Estimates, from a fitted model

Columns: ML-estimated direct gap [electron-volts]; ML-estimated average volume per atom [Å³]; ML-estimated band gap [eV]; ML-estimated microhardness [GPa]
CuGa2S4 is 1.60, 19.81, 1.6, 3.4
CuBiMo2O8 is 1.66, 13.06, 1.5, 4.4
Pb0.25Sr0.75Ti0.995Mn0.005O3 is 3.51, 12.07, 3.1, 7.0
Al4In5GaSb10 is 1.07, 31.2, 0.9, 3.2
Sc0.27Ga0.73N is 4.05, 12.05, 3.6, 14
HoMoN3 is 2.22, 13.49, 1.7, 8